formula  symmetry  functional  remark  result
tetragonal Li2BaGeO4  I-42m  ML-GW (G0W0 from HSE06)  -  predicted E_g 7.36 eV
CoSi2(111)/ML GeS junction  -  ML-r2SCAN+rVV10 with HSE06 band edges  this method failed a lab check  electron injection barrier 1.29 eV
Bi(0001)/ML GaSe junction  -  ML-r2SCAN+rVV10 with HSE06 band edges  this method failed a lab check  electron injection barrier 0.64 eV
a-Sm0.6P0.4O1.9 in contact with 4H-SiC  -  ML-r2SCAN with hybrid band edges  a learned potential made the glass; this method failed a lab check; 4f levels left out  conduction band lineup (insulator measured from the semiconductor) 2.02 eV